Values estimated by a neural network (not first-principles results)

Al5AgSe8 [P-42m, tetragonal] by ML-r2SCAN+rVV10 -> static dielectric constant 8